Estimated by a model fitted to DFT

We ran surrogate r²SCAN+rVV10 on orthorhombic Cu3Sn (100)/trigonal AlPO4 (0001) (remark: this method failed a lab check: work of separation) and found that its ideal work of separation is 0.95 J/m². We ran surrogate r²SCAN+rVV10 on Fm-3m Mg2Sn(110) on Pnma LaScO3(001) and found that its ideal work of separation is 1.44 J/m². When Fm-3m ZrB12(100) on I4/mmm TiGa3(001) is calculated with surrogate r²SCAN+rVV10, the ideal work of separation is 3.82 J/m². We ran surrogate r²SCAN+rVV10 on rutile IrO2 (100)/orthorhombic CaAg (001) and found that its ideal work of separation is 3.12 J/m².